Approximate values from a learned model (not simulated directly)

[ML-DFT-r2SCAN] NiMo₂Pt₅ in Fmmm, #69: spin polarisation P(E_F) = 1 %
[ML-DFT-r2SCAN] Ca4TiGaCu in Cmcm, neutral Ga vacancy, Ga-rich: formation energy before relaxation = 2.11 eV
[ML-r2SCAN+rVV10, against HSE06's band edges] ordered Hg₀.₂₅Cd₀.₇₅S in P4̄3m, #215, interstitial oxygen atom: deepest defect level measured from the nearest band edge = 0.437 eV
[ML-r2SCAN with HSE06 band edges] Na3ThF7 in Cm, interstitial F (remark: further charges may be stable): (0/−) thermodynamic transition level below the conduction band edge = 6.09 eV
[ML-r2SCAN+rVV10] Au (111) on a rutile-type GeO₂ (101) substrate (remark: this method failed a lab check): wetting angle θ = 111 degrees
[ML-DD-RSH-CAM] RbZn₂(HPO₄)(PO₄) in P1̄, #2, gold replacing zinc (remark: further charges may be stable): (+/0) thermodynamic transition level below the conduction band edge = 5.37 eV
[ML-r2SCAN+U] CdCoGeO₄ in P4₁22, #91: DOS-weighted average phonon frequency ω_av = 353 cm-1
[ML-DFT-r2SCAN] In₂PtSeGa₄ in Amm2, #38: T_D = 235 K
[ML-DFT-r2SCAN] YbRh₃B₂ in P6/mmm, #191: −ε_1/ε_2 at 633 nm = 0.06
[ML-r2SCAN+U] Al₂VO₅ in C2/c, #15: magnetization = 0.015 T
[ML-r2SCAN+rVV10 with HSE06 band edges] I4/mmm Rb2HgO2(001) on I4/mmm Sr3Ti2O7(001): CBO (Rb₂HgO₂ − Sr₃Ti₂O₇) = -0.63 eV
[ML-DFT-r2SCAN] ScAu₄Ir in F4̄3m, #216: spin polarization of the current = 9 %